Machine-learning estimates, not calculations

Compound; Functional; Remark; Ideal work of separation (W_sep) [J/m^2]
P63/mmc ZrNi3(0001) on Fm-3m Mg2Sn(111); surrogate r²SCAN+rVV10; this method failed a lab check: work of separation; 2.17
Pnnm Ti₂Se (100) grown on F-43m CuI (110); surrogate r²SCAN+rVV10; this method failed a lab check: work of separation; 1.48
Pnma LaGaO₃ (100) grown on R-3c NdAlO₃ (10-14); surrogate r²SCAN+rVV10; -; 3.3
P-3m1 PtTe₂ (0001) grown on Pm-3m FeNi₃ (110); surrogate r²SCAN+rVV10; -; 2.19